HgZn<sub>2</sub>Se<sub>3</sub> (Cc) by ML-r2SCAN+rVV10 => isotopically pure average lattice thermal conductivity at 300 K (r2SCAN, BTE) 1.4 W/mK
K<sub>3</sub>Ge<sub>3</sub>BAs<sub>2</sub>P<sub>3</sub> (P31m), at 300 K by ML-r2SCAN+rVV10 => lattice thermal conductivity without isotope scattering 3.0 W/mK
Ba<sub>3</sub>SrS<sub>4</sub> (Cmmm), at 300 K by ML-r2SCAN+rVV10 => lattice thermal conductivity without isotope scattering 5 W/mK
EuTi4O9 (Pmmn) by ML-r²SCAN => isotopically pure average lattice thermal conductivity at 300 K (r2SCAN, BTE) 3 W/mK